Surrogate-model predictions for real and hypothetical materials (not simulated directly).

When HfZrPd4Zn2 (P4/mmm, no. 123) is calculated with ML-r²SCAN, the ε′(633 nm) is -0.5. When Rh4Sn3Sb (Pm, no. 6) is calculated with ML-r²SCAN, the ε′(633 nm) is -0.2. When Ti2Ge3As (P6mm) is calculated with ML-r²SCAN, the ε′(633 nm) is 10.2. When Ba2Sr2Al9Ge2 (Pmm2) is calculated with ML-r²SCAN, the ε′(633 nm) is 3.1. When YCuFC (P4/nmm, no. 129) is calculated with ML-r²SCAN, the ε′(633 nm) is 2.6. We ran ML-r²SCAN on Zn9Sb2Al (R32, no. 155) and found that its ε′(633 nm) is -21.8. When YAg8Zn4 (I4/mmm, no. 139) is calculated with ML-r²SCAN, the ε′(633 nm) is -17.5. When Ca3TiCd9Fe (Cmcm, no. 63) is calculated with ML-r²SCAN, the ε′(633 nm) is -10.5. We ran ML-r²SCAN on Nd4Hf3Cu3NiSn (R-3m) and found that its ε′(633 nm) is -0.3. We ran ML-r²SCAN on La5Cu4GaPt15 (I4mm, no. 107) and found that its ε′(633 nm) is -0.7. When Mg3Tl2Ni2Rh2Pb4 (Cmc21, no. 36) is calculated with ML-r²SCAN, the ε′(633 nm) is -3.2. When Y2Ir2Ge (Immm, no. 71) is calculated with ML-r²SCAN, the ε′(633 nm) is 1.6. We ran ML-r²SCAN on Pd8SnP2 (C2/m) and found that its ε′(633 nm) is -4.1. When Y3Mg3Rh2Ag (P-62m, no. 189) is calculated with ML-r²SCAN, the ε′(633 nm) is -5.8. We ran ML-r²SCAN on Ca2CAu3 (R-3m, no. 166) and found that its ε′(633 nm) is -4.1. We ran ML-r²SCAN on MgZrIrPt (F-43m) and found that its ε′(633 nm) is -3.2.